Approximate values: calculated results with some random noise added.

Within the approximate r²SCAN approximation, the highest solute-jump saddle-point energy E_sp for Ta migration by the vacancy mechanism in ZrN (Fm-3m, rock-salt, on Zr's site, paired with a vacancy of Zr) takes the value about 3.9 eV.
The approximate r²SCAN monovacancy formation energy for diffusion of the Pt(Al)-V(Al) complex in aluminum (Fm-3m, no. 225, fcc) is 0.77 eV.
For P for Si in plane 1 (site 1, with 2 Ti, 1 Ge and 3 Si as neighbours) at a contact of amorphous Ti0.50(Si,Ge)0.50 on Si0.5Ge0.5, sample 4, the energy of segregation from the bulk expected from approximate r2SCAN (Ansatz, unrelaxed, k points: 4) is -0.83 eV.
In approximate r²SCAN, the highest solute-jump saddle-point energy E_sp associated with diffusion of the Cl(O)-V(O) complex in titanium dioxide (I41/amd, no. 141, anatase, charge state +3) (remark: The r2SCAN search in 96 sites also met a path whose top is at only about 1.5 eV) is about 1.2 eV.
Within the approximate r2SCAN+rVV10 with HSE06 band edges approximation, the conduction band step from the substrate to the film for tetragonal Sr4As2O(001) covered by M'-GdTaO4(11-1) (remark: 4f levels left out) takes the value -0.25 eV.
Applied to As on Ga's site next to B on Ga's site in zinc-blende GaAs (F-43m), approximate r²SCAN gives the association energy ((As(Ga)–B(Ga))[+] from As(Ga)[+] + B(Ga)[0], energy cost of separating the pair) as about 0.53 eV.
The approximate r²SCAN data give the unrelaxed work of separation for ZrO2 with a crystalline Cr3Be metal gate, with 2 interfacial O atoms per nm² (remark: a learned potential made the glass) as 3.13 J m⁻².
The monovacancy formation energy for diffusion of the Ga(Rh)-V(Rh) complex in rhodium (Fm-3m, no. 225, fcc), according to approximate r²SCAN, is 1.5 eV.
For the association energy (neutral pair from neutral constituents, energy cost of separating the pair) for the La-Ti pair (La(Al)–Ti(Al)) in sapphire (alumina), the approximate HSE value is about -0.37 eV.
